Estimated by a model fitted to DFT

With ML-predicted r2SCAN, we obtain for interstitial Mo with charge +1 in WS2 (bulk 2H) a migration barrier of 1.3 eV.